Machine-learning estimates, not calculations

ML-predicted hybrid DFT (HSE06) run on θ-Al2O3 (space group C2/m), Ag on Al's site next to F on O's site (remark: shallow levels aren't counted) finished: (0/+) CTL above the VBM = 0.7 eV
ML-estimated hybrid DFT (HSE06) run on polar orthorhombic hafnium dioxide (space group Pca21), strontium–arsenic complex (Sr(Hf)–As(Hf)) (remark: shallow levels aren't counted) finished: (-/+) CTL above the VBM = 1.19 eV